Estimated by a model fitted to DFT

1. P63/mmc Mo2GaC(0001) on Fddd TiSi2(001): surrogate r²SCAN+rVV10 work of separation W_sep 4.79 J/m2
2. R3̄m La₂GeI₂(0001) covered by P4₂/mnm IrO₂(110): surrogate r²SCAN+rVV10 (remark: this method failed a lab check: work of separation) work of separation W_sep 0.44 J/m2
3. MoC(101̄0) (tungsten carbide type) with a Ce(001) overlayer: surrogate r²SCAN+rVV10 (remark: this method has passed no lab check, and failed one on pairs that react) work of separation W_sep 4.19 J/m2
4. R3̄m Ca₂Pt₃O₈(0001) covered by Pmmn TaNi₃(010): surrogate r²SCAN+rVV10 (remark: this method failed a lab check: work of separation) work of separation W_sep 3.33 J/m2
5. Fm3̄m LiF(100) covered by Pnma PdSi(011): surrogate r²SCAN+rVV10 (remark: this method failed a lab check: work of separation) work of separation W_sep 0.35 J/m2
6. BaSO₄(100) (baryte type) with an Y(0001) overlayer: surrogate r²SCAN+rVV10 (remark: this method failed a lab check: a work of adhesion's change between two substrates) work of separation W_sep 1.17 J/m2
7. P21/c Co2Al9(101) on Pbcn Mo2C(101): surrogate r²SCAN+rVV10 work of separation W_sep 3.72 J/m2
8. P4̄m2 AlInAs₂(100) [zincblende (110)] covered by Fm3̄m YP(100): surrogate r²SCAN+rVV10 (remark: this method failed a lab check: work of separation) work of separation W_sep 1.02 J/m2
9. P6₃/mmc Mo₂GaC(101̄2) covered by Immm V₃B₄(001): surrogate r²SCAN+rVV10 work of separation W_sep 5.07 J/m2
10. Ima2 Ca₂Ga₂O₅(010) covered by Ima2 Ca₂Al₂O₅(010): surrogate r²SCAN+rVV10 work of separation W_sep 3.29 J/m2
11. P-3m1 CaMg2Bi2(0001) on F-43m LiZnP(110): surrogate r²SCAN+rVV10 work of separation W_sep 0.94 J/m2
12. P6₃/mmc BN(0001) covered by Cmcm SrSn(001): surrogate r²SCAN+rVV10 (remark: this method failed a lab check: work of separation) work of separation W_sep 0.28 J/m2
13. Pa3̄ MgSe₂(110) covered by P4₂/mnm SnO₂(100): surrogate r²SCAN+rVV10 work of separation W_sep 0.98 J/m2
14. Pnma Co₂Si(001) covered by I4/mcm Ta₂Si(101): surrogate r²SCAN+rVV10 work of separation W_sep 4.49 J/m2
15. P6₃/mmc InGaO₃(0001) covered by P3̄m1 Pd₃P₂S₈(0001): surrogate r²SCAN+rVV10 work of separation W_sep 0.5 J/m2
16. R3̄c AlF₃(101̄4) covered by Fm3̄m Pb(110): surrogate r²SCAN+rVV10 (remark: this method failed a lab check: work of separation) work of separation W_sep 0.33 J/m2